Estimates, from a fitted model

For each compound: ML-estimated atomic volume [Å³ per atom]; ML-estimated formation enthalpy [eV/atom]; ML-estimated thermal conductivity [W/(m K)]
Ge1 Os1 | 14.63, -0.11, 6.1
LiCuB0.8Bi0.2P2O11 | 12.85, -1.81, 2.84
F4PbC3BrN3O3 | 15.37, -0.90, 1.04
Ti(SiO3)2 | 11.80, -3.16, 6.6
Cs4V21Se13.44Te10.56 | 23.3, -0.82, 1.41
F2 O5 Se1 Sr1 W1 | 14.34, -2.34, 1.14
As1 F1 H2 O8 P2 | 11.40, -1.88, 1.75
Br4 Cs2 Si1 [C2/m, monoclinic] | 38.6, -1.51, 0.384
Al1 Li2 | 17.11, -0.13, 38.5
Li13 O6 Re1 [Fm-3c, cubic] | 9.25, -1.79, 4.92
F12 Mg3 Sc2 [P4/mbm, tetragonal] | 12.56, -4.04, 6.0
K3Mg3AlSb4 | 31.5, -0.58, 1.71
Li2Ho3.75Yb1.25B3O13 [P21/m, monoclinic] | 11.14, -3.40, 3.54
Bi8 Hg3 S20 Sb2 Tl4 [Aea2, orthorhombic] | 25.7, -0.33, 0.424
Na2Sr3Si4O12 | 13.79, -3.18, 1.95
Cu13 Se3 | 14.08, -0.07, 12.2
LiNdP2H2CO7 [P21/c, monoclinic] | 11.47, -2.30, 1.50
Al4 Co1 F10 O4 P1 | 11.39, -3.29, 3.80
Sc0.15Mg2.85N2 | 12.21, -1.02, 7.3
Au12 Re1 | 16.83, 0.13, 44.7
Cl3 H6 O3 Sc1 | 13.94, -1.49, 1.96
TlAs3SrY0.6S5.4 | 25.0, -0.90, 0.59
Cs2HfO2N4·2H2O | 14.22, -1.08, 0.89
BaGe2H2 | 18.80, -0.40, 2.74